Machine-learning estimates for materials that may not exist

GdBi3O6 (R-3m, No. 166) | ML-PBE0 | ε_s 34.0
C8H6N6O5 (P-1, No. 2) | ML-r²SCAN | ε_s 4.61
Zn3Al2Te6 (R3, No. 146) | ML-r²SCAN and r²SCAN+rVV10 | ε_s 9.9
K3La2V3O12 (Ia-3d, No. 230) | ML-HSE | ε_s 10.6
Cs5ZnRu2Cl10O2 (C2) | ML-r²SCAN and r²SCAN+rVV10 | ε_s 6.52
Cd2Hg2Te3Se (C2, No. 5) | ML-HSEsol | ε_s 14.8
KCOF3 (P2_1/c, No. 14) | ML-r²SCAN | ε_s 4.46
CsNbO2F2 (R3m, No. 160) | ML-PBEsol+U | ε_s 16.0
Mg2ZnN2 (Pcc2, No. 27) | ML-r²SCAN | ε_s 13.4
TlCl3 (Pnma, No. 62) | ML-r²SCAN and r²SCAN+rVV10 | ε_s 12.8
Cs3BP2 (Cm, No. 8) | ML-r²SCAN and r²SCAN+rVV10 | ε_s 8.4
Ba3Gd2Zn12S18 (I-4, No. 82) | ML-r²SCAN | ε_s 13.0
In2SeS (R3m, No. 160) | ML-r²SCAN and r²SCAN+rVV10 | ε_s 9.6
Cu4Mo5O17 (P-1) | ML-r²SCAN | ε_s 17.5
Sc4P4O8N4H4·4H2O (P-1, No. 2) | ML-r²SCAN | ε_s 7.5
SrAg2O2 (I4_1/amd, No. 141) | ML-r²SCAN | ε_s 19.4
GaTe (Pnnm, No. 58) | ML-r²SCANh | ε_s 12.0
TlScS2 (P6_3/mmc, No. 194) | ML-r²SCAN and HSE06 | ε_s 27.5
Ca2LaSbO6 (R-3, No. 148) | ML-r²SCAN | ε_s 20.0
Eu3YO6 (R3, No. 146) | ML-r²SCAN | ε_s 16.8
Er2O2(CO3) (Cmcm, No. 63) | ML-r²SCAN | ε_s 12.1
Ca2FeMoO6 (P-1, No. 2) | ML-r²SCAN+U and PBEsol+U | ε_s 32.9
Rb3AuH6 (I4/mmm, No. 139) | ML-r²SCAN | ε_s 6.8
HfAl2Si4SO12 (Cc) | ML-r²SCANh | ε_s 5.79